Estimates from a network trained on simulations for possibly hypothetical materials:

Task: estimate the ML-r2SCAN result for orthorhombic Si4Sr2YZn4 [Immm, #71].
Answer: reflectance (650 nm) 42 %

Q: What does ML-r2SCAN give for rhombohedral Ru7ScTi6 [R-3, #148]?
A: The reflectance (650 nm) is 59 %.

Task: estimate the ML-r2SCAN result for Ni7In12 [Pbam].
Answer: reflectance (650 nm) 57 %

Q: What does ML-r2SCAN give for SnAc3Ga4 [P4/mmm]?
A: The reflectance (650 nm) is 61 %.

Q: What does ML-r2SCAN give for trigonal C2HfNb3Se2 [P3m1, #156]?
A: The reflectance (650 nm) is 56 %.

Q: What does ML-r2SCAN give for tetragonal In3Mn4Ti [P4/mmm, #123]?
A: The reflectance (650 nm) is 57 %.

Q: What does ML-r2SCAN give for hexagonal Al2Au5Pd7V18 [P-6c2, #188]?
A: The reflectance (650 nm) is 60 %.

Q: What does ML-r2SCAN give for orthorhombic Mo2Ni3Rh9Ti10 [Immm, #71]?
A: The reflectance (650 nm) is 57 %.

Q: What does ML-r2SCAN give for triclinic GaPd2RhSc4 [P1, #1]?
A: The reflectance (650 nm) is 50 %.

Q: What does ML-r2SCAN give for tetragonal As2CaPtRu [I-4m2, #119]?
A: The reflectance (650 nm) is 49 %.

Q: What does ML-r2SCAN give for ScZn3Ir2Pt2 [P3]?
A: The reflectance (650 nm) is 58 %.

Q: What does ML-r2SCAN give for monoclinic GaIn2Pd6Zn [C2/m, #12]?
A: The reflectance (650 nm) is 60 %.

Task: estimate the ML-r2SCAN result for rhombohedral MgSn3Ta3 [R-3, #148].
Answer: reflectance (650 nm) 50 %

Q: What does ML-r2SCAN give for Ti3Rh2Pt [P4/mmm]?
A: The reflectance (650 nm) is 56 %.

Task: estimate the ML-r2SCAN result for orthorhombic AgAuCaZn2 [Imm2, #44].
Answer: reflectance (650 nm) 81 %

Task: estimate the ML-r2SCAN result for rhombohedral Cu3Hf3Rh3Zn4 [R3m, #160].
Answer: reflectance (650 nm) 53 %